# Properties predicted by machine learning (not simulated directly)

The (01-12) surface plane of Ra3Nb2Se8 (radium niobium selenide) in R-3m (from the bulk band edges) was studied in ML-DFT (r2SCAN), where its ionization potential equals 5.3 eV.

Within ML-DFT (r2SCAN), MgAl3SnN5 in C2221 is found to have an energy of formation of -1.1 eV per atom.

Within ML-r2SCAN+rVV10, Cs3Sn7 in P41 is found to have a hole mass of 1.7 m_e.

the Li3N(10-10)/WSe2(0001) interface was studied in ML-r2SCAN+rVV10 with HSE06 band edges, where its valence offset (film less substrate) equals 0.7 eV.

An interstitial H atom in Ag2MgGeO4 in I-4 was studied in ML-hybrid DFT (HSE06) (remark: further charges may be stable), where its transition level above valence band (+1/0) equals 1.9 eV.

NaHfFeO4 (sodium hafnium iron oxide) in Pmmn was studied in ML-r2SCAN, quasi-harmonic to first order, where its mean linear thermal expansion at 300 K by r2SCAN equals 12 10⁻⁶/K.

a-Si19Te24S57 was studied in ML-r2SCAN+D3 (remark: a learned potential made the glass), where its formation energy equals -0.3 eV/atom.

Within ML-r2SCAN+rVV10 and HSE06, CsAgUN3 (cesium silver uranium nitride) in Cmcm is found to have an electronic permittivity of 7.4.

Within ML-DFT (r2SCAN), a neutral vacant O site in CuCa15Si8Ta8O48 in P1 (O-rich) is found to have a defect formation energy of 5.2 eV.

Within ML-r2SCAN with HSE06's shift, a-Ba0.6Si0.31Ga0.09O1.054N0.201 (remark: a learned potential made the glass; this method failed a lab check) is found to have a predicted Tauc gap of 3.8 eV.

Within ML-r2SCAN+rVV10, Cu2CSe3 in P-3c1 is found to have a shear modulus of 19 GPa.

Within ML-r2SCAN+U, MgNbMoO6 in P42nm (remark: without LO-TO splitting) is found to have a top optical phonon of 851 cm⁻¹.